Properties predicted by machine learning for materials that may not exist (not calculations)

According to ML-r2SCAN+U, Cu8Bi16PdPt7O48 (R3m) has an estimated electronic band gap of 0.60 eV. According to ML-r2SCAN+rVV10 with HSE06 band edges, Pnma CoB(001) on P3121 AlPO4(10-10) (remark: this method failed a lab check) has an electron injection barrier of 1.42 eV. According to an ML model of the study of a defect (r2SCAN+rVV10, against HSE06's band edges), hydrogen at an interstitial site (H_i) in Cu2CdGeTe3Se (Cm) (remark: further charges may be stable) has an E_f(defect) at EF = (EV + EC)/2 for the most favorable chemical potentials of 1.71 eV. According to ML-r²SCAN, Sc3Ge2C (Immm) has a G-modulus of 54 GPa. At the ML-r²SCAN level, Ni2PdTe2 (P21/m) shows a G-modulus of 30.5 GPa. At the ML-r2SCAN+rVV10 with HSE06 band edges level, a Ta (110)/SnO2 (100) (rutile type) stack shows an electron injection barrier of -0.48 eV. At the ML-r2SCAN+rVV10 with HSE06 band edges level, InGa3N4 (010) [wurtzite (11-20)] on cubic La2O3 (110) shows a valence band discontinuity ΔEv (positive if higher in the film) of 1.24 eV. At the ML-r2SCAN+rVV10 level, double-layer VSeS (remark: this method failed a lab check) shows an energy per unit area required to separate the layers of 0.350 J m⁻². At the ML-r²SCAN level, the (331) surface of PrGa14Ag6Rh2 (Fd-3m) shows a WF of 4.16 eV. According to ML-r²SCAN, the (20-1) facet of YAg2Zn2 (C2/m) has a surface energy per unit area of 1.07 J m⁻². According to ML-r2SCAN+U, Ag2ZnMn(VO4)2 (P-1) has an estimated electronic band gap of 1.91 eV. According to ML-r2SCAN+rVV10 with HSE06 band edges, MgAl2O4 (100) on monoclinic HfZrO4 (001) [ferroelectric hafnia (100)] has a valence band discontinuity ΔEv (positive if higher in the film) of -0.64 eV. According to ML-r²SCAN, Cd4Ta2O9 (Cc) has a G-modulus of 53 GPa. At the ML-r2SCAN+rVV10 level, a La (111)/TiB (101) (FeB type) stack (remark: this method failed a lab check) shows a reversible work per unit area to separate the interface into two free surfaces of 2.99 J m⁻². At the ML-HSE06 level, GaPa3O9 (C2/c) shows a ΔEf of -3.38 eV atom⁻¹. According to ML-r2SCAN+rVV10, amorphous Si-Al-Ba-O-N (cation ratio Si:Al:Ba = 68:19:13, N/(N+O) = 0.23) (remark: a learned potential made the glass) has an energy of formation of -2.60 eV atom⁻¹. According to ML-r2SCAN+rVV10, a Tl (0001)/NaTaO3 (010) (orthorhombic perovskite type) stack (remark: this method failed a lab check) has a reversible work per unit area to separate the interface into two free surfaces of 0.40 J m⁻². At the ML-r²SCAN level, C13H8N3O7Re (Pnma) shows a static k value of 4.37. At the ML model of a learned potential level, amorphous Ta42Si42Nb16 oxide shows a mass density ρm of 4.46 g/cc. According to ML-r2SCAN+rVV10, the (110) facet of ThMo2Ge2C (P4/mmm) has a WF of 3.89 eV. According to ML-r2SCAN+rVV10 with HSE06 band edges, KSnAs (10-10) on Ba2ZnN2 (001), coincidence cell 2 has a valence band discontinuity ΔEv (positive if higher in the film) of 0.55 eV. According to ML-r2SCAN+rVV10 with HSE06 band edges, Fm-3m RbF(100) on I4/mcm CaS2(001) has a valence band discontinuity ΔEv (positive if higher in the film) of -1.32 eV. At the ML-r2SCAN+rVV10 with HSE06 band edges level, the VTe2/α-In2Se3 monolayer (tetrahedral In down) contact (remark: this method failed a lab check) shows an electron injection barrier of 0.87 eV. According to ML-HSE06 + spin-orbit coupling, the Al0.8125In0.1875Sb/Al0.875Ga0.125As0.1875Sb0.8125 interface, coherently strained to (110)-oriented GaSb (remark: this method failed a lab check) has a valence band discontinuity ΔEv (positive if higher in the first layer) of 0.21 eV.